Estimates for ideal, clean interfaces

orthorhombic AgCu2PS4 (010)/post-perovskite CaPtO3 (010) interface by ML-predicted r2SCAN+rVV10 -> work of separation per unit area 0.91 J/m²
cubic LaH2 (110)/rhombohedral CuInO2 (11-20) interface by ML-predicted r2SCAN+rVV10 (remark: this method failed a lab check: work of separation) -> work of separation per unit area 2.48 J/m²
Cmcm TaB(111) on P42/ncm AuBr(001) by ML-predicted r2SCAN+rVV10 (remark: this method failed a lab check: work of separation) -> work of separation per unit area 0.84 J/m²
Cmmm Ta5B6(010) on F-43m ScAuSn(100) by ML-predicted r2SCAN+rVV10 (remark: this method failed a lab check: work of separation) -> work of separation per unit area 3.04 J/m²
tetragonal YB4 (100)/α-V2C (010) interface by ML-predicted r2SCAN+rVV10 -> work of separation per unit area 3.19 J/m²
Pnma BaH2(001) on Fm-3m SrF2(111) by ML-predicted r2SCAN+rVV10 -> work of separation per unit area 0.56 J/m²
orthorhombic TiSi (110)/fcc Pb (100) interface by ML-predicted r2SCAN+rVV10 -> work of separation per unit area 1.35 J/m²
hexagonal LaCu2 (0001)/enargite-type Cu3PSe4 (010) interface by ML-predicted r2SCAN+rVV10 (remark: this method failed a lab check: work of separation) -> work of separation per unit area 2.47 J/m²
Cmcm CaAg(010) on Pm-3m PaIr3(100) by ML-predicted r2SCAN+rVV10 -> work of separation per unit area 2.9 J/m²
cubic IrP3 (100)/cubic CsPbCl3 (100) interface by ML-predicted r2SCAN+rVV10 -> work of separation per unit area 0.38 J/m²
L12 NbRh3 (100)/L12 CuAu3 (100) interface by ML-predicted r2SCAN+rVV10 -> work of separation per unit area 4.84 J/m²
tetragonal YB4 (100)/fcc Al (110) interface by ML-predicted r2SCAN+rVV10 -> work of separation per unit area 2.49 J/m²
tetragonal YB4 (100)/hexagonal Zr5Ge3 (0001) interface by ML-predicted r2SCAN+rVV10 -> work of separation per unit area 3.27 J/m²
F-43m BeTe(111)A on P63/mmc WSe2(0001) by ML-predicted r2SCAN+rVV10 -> work of separation per unit area 0.23 J/m²
body-centered tetragonal In (110)/cubic VH2 (110) interface by ML-predicted r2SCAN+rVV10 -> work of separation per unit area 1.47 J/m²
fcc Th (100)/tetragonal Zr3Ge (100) interface by ML-predicted r2SCAN+rVV10 -> work of separation per unit area 2.6 J/m²